## NiP deposited on AlGaSb2(001)
ML-r2SCAN with HSE06 band edges results
remark: this method failed a lab check
electron barrier: 0.50 eV

## ErH2 deposited on AlGaN2(000-1)
ML-r2SCAN with HSE06 band edges results
remark: this method failed a lab check; 4f levels left out
electron barrier: 1.34 eV

## W2B deposited on diamond(111)
ML-r2SCAN with HSE06 band edges results
remark: this method failed a lab check
electron barrier: 4.27 eV

## VRh deposited on Ge(110)
ML-r2SCAN with HSE06 band edges results
remark: this method failed a lab check
electron barrier: 0.59 eV

## TiNiGa deposited on Si(111)
ML-r2SCAN with HSE06 band edges results
remark: this method failed a lab check
electron barrier: 0.36 eV

## Ni2B deposited on O-terminated diamond(110)
ML-r2SCAN with HSE06 band edges results
remark: this method failed a lab check
electron barrier: 3.22 eV

## FeGe deposited on GaAs(100)
ML-r2SCAN with HSE06 band edges results
remark: this method failed a lab check
electron barrier: 0.63 eV

## CuS2 deposited on InAlAs2(001)
ML-r2SCAN with HSE06 band edges results
remark: this method failed a lab check
electron barrier: 0.56 eV

## VRh deposited on Si(110), with Pt segregation
ML-r2SCAN with HSE06 band edges results
remark: this method failed a lab check
electron barrier: 0.67 eV

## La2Sn5 on Cd2SeTe(110)
ML-r2SCAN with HSE06 band edges results
remark: this method failed a lab check
electron barrier: -0.25 eV

## TiSe deposited on CdZnTe2(001)
ML-r2SCAN with HSE06 band edges results
remark: this method failed a lab check
electron barrier: 0.81 eV

## W5Si3 deposited on Si(100), with C segregation
ML-r2SCAN with HSE06 band edges results
remark: this method failed a lab check
electron barrier: 0.62 eV

## MoIr deposited on AlN(000-1)
ML-r2SCAN with HSE06 band edges results
remark: this method failed a lab check
electron barrier: 2.54 eV

## PtCoO2 deposited on ZnO(10-10)
ML-r2SCAN with HSE06 band edges results
remark: this method failed a lab check
electron barrier: 1.25 eV

## Ni2P deposited on AlN(10-10)
ML-r2SCAN with HSE06 band edges results
remark: this method failed a lab check
electron barrier: 2.58 eV

## ZrW2 deposited on GaN(000-1)
ML-r2SCAN with HSE06 band edges results
remark: this method failed a lab check
electron barrier: 0.42 eV

## Mg2Er deposited on CdSe(0001)
ML-r2SCAN with HSE06 band edges results
remark: this method failed a lab check; 4f levels left out
electron barrier: -0.57 eV

## Pd3B deposited on ZnTe(110)
ML-r2SCAN with HSE06 band edges results
remark: this method failed a lab check
electron barrier: 1.17 eV

## ZrNi2Si2 on diamond(111)
ML-r2SCAN with HSE06 band edges results
remark: this method failed a lab check
electron barrier: 4.26 eV

## RhGe on 3C-SiC(001)
ML-r2SCAN with HSE06 band edges results
remark: this method failed a lab check
electron barrier: 0.70 eV

## ZrPt3 deposited on ZnTe(110)
ML-r2SCAN with HSE06 band edges results
remark: this method failed a lab check
electron barrier: 1.10 eV

## Re deposited on α-Ga2O3(11-20)
ML-r2SCAN with HSE06 band edges results
remark: this method failed a lab check
electron barrier: 0.60 eV

## Ca2In deposited on 6H-SiC(000-1)
ML-r2SCAN with HSE06 band edges results
remark: this method failed a lab check
electron barrier: 2.11 eV

## TiRu on O-terminated diamond(111)
ML-r2SCAN with HSE06 band edges results
remark: this method failed a lab check
electron barrier: 3.62 eV

## V3Ir deposited on O-terminated diamond(100)
ML-r2SCAN with HSE06 band edges results
remark: this method failed a lab check
electron barrier: 3.08 eV

## V3Ir deposited on AlN(0001)
ML-r2SCAN with HSE06 band edges results
remark: this method failed a lab check
electron barrier: 2.63 eV

## VIr3 deposited on SiGe(110)
ML-r2SCAN with HSE06 band edges results
remark: this method failed a lab check
electron barrier: 0.78 eV

## VPd2 deposited on AlAs(001)
ML-r2SCAN with HSE06 band edges results
remark: this method failed a lab check
electron barrier: 0.94 eV

## TaIr3 deposited on BP(001)
ML-r2SCAN with HSE06 band edges results
remark: this method failed a lab check
electron barrier: 1.24 eV

## Ag3In deposited on Si(110)
ML-r2SCAN with HSE06 band edges results
remark: this method failed a lab check
electron barrier: 0.70 eV

## ScNiGa2 deposited on GaN(000-1)
ML-r2SCAN with HSE06 band edges results
remark: this method failed a lab check
electron barrier: 0.74 eV

## YSe deposited on Si(110)
ML-r2SCAN with HSE06 band edges results
remark: this method failed a lab check
electron barrier: 0.71 eV